A fitted model's guesses for known or invented materials (not simulated directly):

Task: estimate the ML-r²SCAN with HSE06 band edges result for B on C's site in ZnC2 in P21/c (remark: further charges may be stable).
Answer: trap level E_t − E_v (0/-) 0.56 eV

Q: What does ML-hybrid DFT (HSE06) give for an oxygen vacancy (V_O) in KCuO2 (potassium cuprate(III)) in I41/amd (remark: further charges may be stable)?
A: The trap level E_t − E_v (0/-) is 2.42 eV.

Task: estimate the ML-hybrid DFT (HSE06) result for a cobalt dopant on a magnesium site (Co_Mg) in MgSeO4 (magnesium selenate) in Cmcm (remark: further charges may be stable).
Answer: trap level E_t − E_v (0/-) 4.98 eV

Q: What does ML-r²SCAN with HSE06 band edges give for a zirconium-on-silicon antisite defect (Zr_Si) in ZrSnSiO6 in Pna21 (remark: further charges may be stable)?
A: The trap level E_t − E_v (0/-) is 5.12 eV.

Q: What does ML-hybrid DFT (HSE06) give for Mn vacancy in LiMn4(PO4)3 in Pnma (remark: further charges may be stable)?
A: The trap level E_t − E_v (0/-) is 1.12 eV.

Task: estimate the ML-DD-RSH-CAM result for a lithium dopant on a bismuth site (Li_Bi) in Ba2CaBi2 in Pnma (remark: further charges may be stable).
Answer: trap level E_t − E_v (0/-) 1.02 eV

Task: estimate the ML-r²SCAN with HSE06 band edges result for a phosphorus dopant on a silicon site (P_Si) in Cu2CdSiTeSe3 in Cm (remark: further charges may be stable).
Answer: trap level E_t − E_v (0/-) 1.21 eV

Task: estimate the ML-hybrid DFT (HSE06) result for a silicon dopant on an oxygen site (Si_O) in Sr5Ga6O14 in P21/c (remark: further charges may be stable).
Answer: trap level E_t − E_v (0/-) 3.63 eV